crystal & space group & system & theory & remark & result \\
\hline
Y3Al20Ga3Ge6Au6 & R3m & - & ML-r2SCAN meta-GGA & - & elastic constant (C33) 158 GPa \\
AgCTeO3F3 & R-3 & - & ML-r²SCAN+rVV10 & - & highest longitudinal phonon frequency at gamma 1334 cm-1 \\
FeTiNaK2Cl6F3 & I-4 & - & ML-r²SCAN+U & - & vibrational free energy (50 K) 33 meV/atom \\
a-Sn0.55Hf0.43Ti0.02O2 & - & - & ML-r²SCAN+rVV10 & a learned potential made the glass & mean coordination of the cations 6.1 \\
InCd2NaS4 & I-42m & - & ML-r²SCAN + SOC & - & valence spin splitting coefficient α 0.082 eV Å \\
SmV7Ge5Rh18 & P4/mmm & - & ML-r2SCAN meta-GGA & - & elastic constant (C13) 169 GPa \\
ordered Mg0.5Cd0.5O & I-42d & - & ML-r2SCAN meta-GGA & - & largest longitudinal g 109 mV m/N \\
YB12 on GaN(0001) & - & - & ML-r²SCAN with HSE06 band edges & this method failed a lab check & hole barrier 2.2 eV \\
Nb2SrF12 & Cmc21 & - & ML-r2SCAN meta-GGA & - & Poisson ratio 0.32 \\
IrS6I3 & R-3c & - & ML-r²SCAN+rVV10 & - & isochoric specific heat at 298 K 0.29 J/(g K) \\
Cr2V4Mn2BaO13 & P-31m & - & ML-r²SCAN+U and HSE06 & - & birefringence 0.09 \\
Nb2NiTe4 & C2/m & - & ML-r2SCAN meta-GGA & - & states at Fermi level 0.42 per eV per atom \\
WTi11K12S30 & P1 & 300 K & ML-r2SCAN meta-GGA & - & lattice thermal conductivity (c) 0.6 W/(m K) \\
Ag3TaPaLi3O8 & R-3 & - & ML-HSE06 hybrid DFT & - & net magnetic moment 0.00 μB per atom \\
ordered In0.5Ga0.5P & R3m & P_i & ML-r²SCAN with HSE06 band edges & further charges may be stable & transition level below conduction band (+1/0) 0.8 eV \\
CuAl2(110) on top of WC(10-10), fit 2 & - & - & ML-r²SCAN+rVV10 & - & contact potential -1.0 eV \\